Co$_{10}$FeIr$_6$ScV in I4/mmm, #139 by ML-r2SCAN meta-GGA -> density of states at the Fermi level 0.80 per eV per atom
Au$_6$Ba$_2$MgPd in C2/m, #12 by ML-r2SCAN meta-GGA -> density of states at the Fermi level 0.332 per eV per atom
Ag$_{12}$CaO$_6$ in R$\bar{3}$, #148 by ML-r2SCAN meta-GGA -> density of states at the Fermi level 0.261 per eV per atom
Sn4AsTeSe2 in P2/m by ML-r²SCAN+rVV10 -> density of states at the Fermi level 0.364 per eV per atom
Cu$_2$Pt$_3$Sc in P6/mmm, #191 by ML-r2SCAN meta-GGA -> density of states at the Fermi level 0.511 per eV per atom
AlFe$_5$Nb$_2$ in I4/mmm, #139 by ML-r2SCAN meta-GGA -> density of states at the Fermi level 0.606 per eV per atom
Cr$_2$InZr in C2/m, #12 by ML-r2SCAN meta-GGA -> density of states at the Fermi level 0.523 per eV per atom
AgCaNiY in Pmc2$_1$, #26 by ML-r2SCAN meta-GGA -> density of states at the Fermi level 0.678 per eV per atom
V5Se2Te2 in C2/m by ML-r2SCAN meta-GGA -> density of states at the Fermi level 0.131 per eV per atom
Nb$_9$Rh$_8$Sc$_2$W$_5$ in Pmmm, #47 by ML-r2SCAN meta-GGA -> density of states at the Fermi level 0.712 per eV per atom
FeGa$_2$MnPt$_2$Ru$_2$ in P$\bar{4}$m2, #115 by ML-r2SCAN meta-GGA -> density of states at the Fermi level 0.246 per eV per atom
BaCa$_2$OSi in P4/mmm, #123 by ML-r2SCAN meta-GGA -> density of states at the Fermi level 0.0116 per eV per atom
Ag$_2$CoLa$_8$Rh in P2/m, #10 by ML-r2SCAN meta-GGA -> density of states at the Fermi level 0.95 per eV per atom
Cu$_2$NSc$_6$ in P2$_1$/c, #14 by ML-r2SCAN meta-GGA -> density of states at the Fermi level 0.73 per eV per atom
CuSi$_2$W in P2$_1$/m, #11 by ML-r2SCAN meta-GGA -> density of states at the Fermi level 0.282 per eV per atom
MgNb$_2$Pd$_9$ in P4/mmm, #123 by ML-r2SCAN meta-GGA -> density of states at the Fermi level 0.225 per eV per atom
Cu$_5$Mn$_3$ in Cmmm, #65 by ML-r2SCAN meta-GGA -> density of states at the Fermi level 0.369 per eV per atom
Ge$_4$Sr$_4$Zr$_3$ in Pm, #6 by ML-r2SCAN meta-GGA -> density of states at the Fermi level 0.368 per eV per atom
CPd$_2$Ti$_4$ in I4/mmm, #139 by ML-r2SCAN meta-GGA -> density of states at the Fermi level 0.84 per eV per atom
SrAgN in C2/m by ML-r²SCAN+rVV10 -> density of states at the Fermi level 0.366 per eV per atom
Pd3Si in I4/mcm by ML-r2SCAN meta-GGA -> density of states at the Fermi level 0.167 per eV per atom
In$_2$Ni$_2$Sn in P$\bar{3}$m1, #164 by ML-r2SCAN meta-GGA -> density of states at the Fermi level 0.291 per eV per atom
Mo$_2$Pd$_3$Ti in P4/mmm, #123 by ML-r2SCAN meta-GGA -> density of states at the Fermi level 0.668 per eV per atom
AlBi6Mg2 in P42/mnm, no. 136 by ML-r2SCAN meta-GGA -> density of states at the Fermi level 0.415 per eV per atom